Pd5NiTe2 (space group I4/mmm), (001) surface | an ML model of the study of adsorption in HSE06 (starting from r²SCAN's structures) | energy of adsorption of OH from the Heyd–Scuseria–Ernzerhof (HSE06) functional: 1.69 eV
Ca(BH4)2 (space group P-4n2) | ML-r2SCAN (remark: without LO-TO splitting) | top zone-centre optical mode: 2536 cm⁻¹
Ca2MgWO6 (space group P42/n), temp. 300 K | ML-r2SCAN | κL (isotopically pure): 3.8 W/mK
V(110) on LiTaO3(11−20) (lithium niobate structure) | ML-r²SCAN+rVV10 with HSE06 band edges | electron injection barrier: 0.94 eV
Mg4ZnSn (space group P-1), (100) surface | ML-r2SCAN | E_surf: 0.65 J/m²
MnAlF5 (space group Cmcm), Al–Mn antisite pair, charge: 0 | ML-r²SCAN+U | site-exchange energy for two neighboring atoms: 1.55 eV
Ni3Pt4Sn (space group I4/mmm) | ML-r2SCAN | predicted bandgap: 0.00 eV
melt-quenched amorphous GaSiSe (atomic ratio Ga:Si:Se = 26:15:59) | ML-r²SCAN+D3 (remark: a learned potential made the glass) | formation energy per atom: -0.52 eV/atom